Estimates for ideal, clean interfaces

## orthorhombic GeAsSe(001) on a t-ZrO2(001) substrate
ML-r2SCAN+rVV10 results
work of separation: 0.46 J/m²